At the ML model of a dielectric-dependent hybrid+SOC level, the interface of PbHf₀.₂₅Sn₀.₇₅O₃ with Sr₀.₅Pb₀.₅Sn₀.₇₅Ge₀.₂₅O₃ (substrate: PbHfO₃(001)) (remark: this method failed a lab check) shows a hole barrier from the first layer into the second of 0.22 eV. At the ML model of a dielectric-dependent hybrid+SOC level, the interface of KNbO₃ with PbSnO₃ (substrate: Ba₀.₅Ca₀.₅ZrO₃(001)) (remark: this method failed a lab check) shows a hole barrier from the first layer into the second of -0.12 eV. At the ML model of a dielectric-dependent hybrid+SOC level, SrSnO3/LaScO3 on PbHfO3(001) (remark: this method failed a lab check) shows a hole barrier from the first layer into the second of -0.57 eV. According to an ML model of a dielectric-dependent hybrid+SOC, the interface of PbSn₀.₂₅Ti₀.₇₅O₃ with KTa₀.₅Sb₀.₅O₃ (substrate: Sr₀.₅Ca₀.₅Zr₀.₂₅Ti₀.₇₅O₃(001)) (remark: this method failed a lab check) has a hole barrier from the first layer into the second of 1.65 eV.